These calculated values have been blurred a little, so none is exact

compound  space group  case  theory  remark  result
alumina  R-3c, no. 167  migration of the Mg_{Al}–V_{Al} pair, corundum, q=-4  approximate r2SCAN  1 of the search's elastic bands or relaxations gave no result, which could hide a lower path; The guest and the vacancy have formal charges of one sign, so they may repel, and be kept together only by the definition  Em in the (0 0 1) plane 3.1 eV
silicon carbide  P63mc, no. 186  H_{i} migration, 4H, q=-1  approximate HSE06  -  Em in the (0 0 1) plane 2.19 eV
MoS2  P63/mmc  Ga migration by the interstitial mechanism, bulk 2H, charge +1  approximate r2SCAN  r2SCAN's barrier changed by -0.12 eV from the smaller supercell to the larger, so it may not be converged in the cell's size  Em in the (0 0 1) plane 1.48 eV
copper  -  migration of the Ge_{Cu}–V_{Cu} pair  approximate r2SCAN  -  migration barrier for 3D diffusion 1.13 eV
hafnium silicate  I41/amd, no. 141  Zr_{i} migration, zircon-type, q=+2  approximate r2SCAN  -  migration barrier along [0 0 1] 0.54 eV
tungsten diselenide  P63/mmc, no. 194  Mn_{i} migration, bulk 2H, q=+2, unpaired electrons: 5  approximate r2SCAN  -  Em in the (0 0 1) plane 0.48 eV
SiGe  F-43m, no. 216  K_{i} migration, ordered zinc-blende, q=+1  approximate r2SCAN  -  migration barrier for 3D diffusion 0.81 eV
TiO2  I41/amd  Ru migration by the interstitial mechanism, anatase, charge +2  approximate HSE06  -  migration barrier for 3D diffusion 1.29 eV
ZrSiO4  I41/amd  Hf migration by the interstitial mechanism, zircon-type, charge +2  approximate r2SCAN  In r2SCAN a form with the displaced host atom further from the guest, or the host further rearranged, lies up to 0.1 eV below the lowest compact form  migration barrier along [0 0 1] 0.46 eV
La2O3  P-3m1  Si migration by the interstitial mechanism, hexagonal, charge +4  approximate r2SCAN  The lowest form's or the saddle's largest moves, in the smaller cell and then in HSE06, add up to over 0.8 Å, so HSE06's value is less sure  Em in the (0 0 1) plane 2.46 eV
lithium tantalate  R3c, no. 161  migration of the S_{O}–V_{O} pair, rhombohedral, q=+2  approximate HSE06  The lowest form's or the saddle's largest moves, in the smaller cell and then in HSE06, add up to over 0.8 Å, so HSE06's value is less sure  Em in the (0 0 1) plane 1.8 eV
titanium disilicide  Fddd, no. 70  migration of the Pt_{Ti}–V_{Ti} pair, C54  approximate r2SCAN  -  migration barrier along [0 1 1] 4.78 eV
Al  Fm-3m  H migration by the interstitial mechanism, fcc  approximate r2SCAN  -  migration barrier for 3D diffusion 0.35 eV
calcium fluoride  Fm-3m, no. 225  H_{i} migration, fluorite-type, q=-1  approximate r2SCAN  -  migration barrier for 3D diffusion 0.42 eV
yttrium oxide  Ia-3, no. 206  In_{i} migration, bixbyite, q=+3  approximate r2SCAN  -  migration barrier for 3D diffusion 1.3 eV
HZO  Pc, no. 7  As_{i} migration, ordered ferroelectric, q=+5  approximate r2SCAN  -  migration barrier along [1 0 0] 2.49 eV
InGaZnO4  P2/m  W migration by the interstitial mechanism, ordered crystalline, charge +6  approximate r2SCAN  In r2SCAN a form with the displaced host atom further from the guest, or the host further rearranged, lies up to 2.0 eV below the lowest compact form  migration barrier along [0 1 0] 1.82 eV
tantalum carbide  Fm-3m, no. 225  O_{i} migration, rock-salt  approximate r2SCAN  -  migration barrier for 3D diffusion 1.1 eV
carbon  Fd-3m, no. 227  Br_{i} migration, diamond-cubic, q=+1  approximate r2SCAN  -  migration barrier for 3D diffusion 5.99 eV
gallium antimonide  -  migration of the Sc_{Ga}–V_{Ga} pair, q=-3  approximate r2SCAN  -  migration barrier for 3D diffusion 1.83 eV
zinc telluride  -  Br_{i} migration, q=+1  approximate r2SCAN  The final single points moved r2SCAN's barrier by -0.15 eV, so it depends on the k-points, or on which electronic state a run finds  migration barrier for 3D diffusion 0.18 eV
cadmium telluride  -  Zn_{i} migration, q=+2  approximate r2SCAN  -  migration barrier for 3D diffusion 0.75 eV
hafnium oxide  Pca21, no. 29  migration of the Al_{Hf}–V_{Hf} pair, polar orthorhombic, q=-5  approximate r2SCAN  The guest and the vacancy have formal charges of one sign, so they may repel, and be kept together only by the definition  migration barrier along [0 0 1] 2.12 eV
silicon nitride  P63/m, no. 176  migration of the C_{N}–V_{N} pair, β-phase, q=0  approximate r2SCAN  In r2SCAN a form with the empty site further from the guest, or the host further rearranged, lies up to 0.4 eV below the lowest compact form; The program warned of excitonic_instability at the lowest form or on the highest hop, so an electronic state may not be the lowest; At the highest saddle the closed shell isn't the lowest electronic state  Em (along [0 0 1] and possibly other directions) 5.4 eV